# Values estimated by a neural network for possibly hypothetical materials (not first-principles results)

1. As4 Ge1 Te7 in P-3m1, Cr(Te) center: an ML model of the study of a defect (r2SCAN+rVV10, against HSE06's band edges) (remark: further charges may be stable) defect's formation energy in mid-gap, under the growth that favours it 1.33 eV
2. Pt2 S6 Sn1 in C2/m, As(S) center, growth conditions giving the lowest defect formation energy: ML-r2SCAN+rVV10 with HSE06 band edges (remark: further charges may be stable) formation energy with Fermi level in mid gap 1.17 eV
3. C12H12CdCl2N2 in C2/c, S on Cl's site: an ML model of the study of a defect (r2SCAN+rVV10, against HSE06's band edges, with one trapped carrier's self-interaction removed) (remark: further charges may be stable) defect's formation energy in mid-gap, under the growth that favours it 1.34 eV
4. Ga2 In1 Te3 in C2/m, Va(Te) center: an ML model of the study of a defect (r2SCAN+rVV10, against HSE06's band edges) (remark: further charges may be stable) defect's formation energy in mid-gap, under the growth that favours it 1.24 eV